# Predictions of a model fitted to DFT for materials that may not exist

compound  space group  case  theory  tensile surface stress averaged over directions [N/m]
TaC  #225  (221) slab  ML-r²SCAN  2.69
KRaHgAs  #216  (111) slab  ML-r²SCAN+rVV10  0.52
Sr2ZnHfS5  #36  (010) slab  ML-r²SCAN  0.20
Sc3GaP  Pm-3m  (110) surface  ML-r²SCAN  1.36
Fe4O3(AsO4)2  #2  (10-2) slab  ML-r²SCAN+U  1.57
Sc2SbSi3  #166  (01-12) slab  ML-r²SCAN  1.28
Sr2InNbO6  #225  (110) slab  ML-r²SCAN  0.46
BaIrTaO6  #149  (11-22) slab  ML-r²SCAN  0.29
B2Te3  #44  (110) slab  ML-r²SCAN+rVV10  0.06
Fe5O3  #193  (10-11) slab  ML-r²SCAN  0.61
Tb2Rh3Mg5  #36  (010) slab  ML-r²SCAN  0.82
Y2Al2In  #127  (100) slab  ML-r²SCAN  0.86
RaZn3Se4  P3121  (10-12) surface  ML-r²SCAN+rVV10  0.23
Ba2LaCrO6  #12  (31-1) slab  ML-r²SCAN+U  0.44
Sr2Rh4PtTe4  Fmmm  (001) surface  ML-r²SCAN  0.73
La6TeSe4S2  C2/m  (20-1) surface  ML-r²SCAN+rVV10  0.80
double perovskite Sr2MgMoO6  #14  (10-1) slab  ML-r²SCAN  0.51
IrSb2  #58  (100) slab  ML-r²SCAN  0.55
Mn8Co8Cu3Sn3  C2/m  (111) surface  ML-r²SCAN  1.18
AgBiW2O8  #82  (001) slab  ML-r²SCAN  0.60
SrAuGe3  I4mm  (102) surface  ML-r²SCAN  1.22
CeCa3Cu  #11  (010) slab  ML-r²SCAN  0.25
Fe5Si2  #223  (321) slab  ML-r²SCAN  1.58
HgCo2O4  #227  (100) slab  ML-r²SCAN  0.43